Properties predicted by machine learning for real and hypothetical materials (not first-principles results):

compound  theory  remark  threshold shift [V]
amorphous SiO2/HfO2 with an oxide layer of 75% Cs and 25% Al  ML-r²SCAN  a learned potential made the glass; this method failed a lab check; the HfO2 is largely crystalline  -1.750
amorphous SiO2/HfO2 stack with an oxide layer whose cations are 50% magnesium and 50% titanium  ML-r²SCAN  a learned potential made the glass; this method failed a lab check; the HfO2 is largely crystalline  -0.180
amorphous SiO2/HfO2 stack with an oxide layer whose cations are 50% gallium and 50% radium  ML-r²SCAN  a learned potential made the glass; this method failed a lab check; the HfO2 is largely crystalline  -0.662
amorphous SiO2/HfO2 gate stack with 3.6×10¹⁴ cations/cm² in its 50% Ba–50% Tm oxide dipole layer  ML-r²SCAN  a learned potential made the glass; this method failed a lab check; the HfO2 is largely crystalline  -0.888
amorphous SiO2/HfO2 stack with an oxide layer whose cations are 50% aluminum and 50% vanadium  ML-r²SCAN  a learned potential made the glass; this method failed a lab check; the HfO2 is largely crystalline  0.029
amorphous SiO2/HfO2 stack with an oxide layer whose cations are 75% neodymium and 25% titanium  ML-r²SCAN  a learned potential made the glass; this method failed a lab check; the HfO2 is largely crystalline  -0.431
amorphous SiO2/HfO2 with an oxide layer of 75% Nb and 25% Po  ML-r²SCAN  a learned potential made the glass; this method failed a lab check; the HfO2 is largely crystalline  -0.645
amorphous SiO2/HfO2 stack with an oxide layer whose cations are 75% rubidium and 25% lutetium  ML-r²SCAN  a learned potential made the glass; this method failed a lab check; the HfO2 is largely crystalline  -1.687
amorphous SiO2/HfO2 stack with an oxide layer whose cations are 50% europium and 50% scandium  ML-r²SCAN  a learned potential made the glass; this method failed a lab check; the HfO2 is largely crystalline  -0.275
amorphous SiO2/HfO2 stack with an oxide layer whose cations are 75% gallium and 25% technetium  ML-r²SCAN  a learned potential made the glass; this method failed a lab check; the HfO2 is largely crystalline  0.019
amorphous SiO2/HfO2 stack with an oxide layer whose cations are 75% gadolinium and 25% samarium  ML-r²SCAN  a learned potential made the glass; this method failed a lab check; the HfO2 is largely crystalline  -0.461
amorphous SiO2/HfO2 stack with an oxide layer whose cations are 75% strontium and 25% yttrium  ML-r²SCAN  a learned potential made the glass; this method failed a lab check; the HfO2 is largely crystalline  -1.012
amorphous SiO2/HfO2 stack with an oxide layer whose cations are 75% scandium and 25% strontium  ML-r²SCAN  a learned potential made the glass; this method failed a lab check; the HfO2 is largely crystalline  -0.453
amorphous SiO2/HfO2 stack with an oxide layer whose cations are 75% cerium and 25% molybdenum  ML-r²SCAN  a learned potential made the glass; this method failed a lab check; the HfO2 is largely crystalline  -0.474
amorphous SiO2/HfO2 stack with an oxide layer whose cations are 75% europium and 25% molybdenum  ML-r²SCAN  a learned potential made the glass; this method failed a lab check; the HfO2 is largely crystalline  -0.334
amorphous SiO2/HfO2 stack with an oxide layer whose cations are 75% magnesium and 25% lead  ML-r²SCAN  a learned potential made the glass; this method failed a lab check; the HfO2 is largely crystalline  -0.549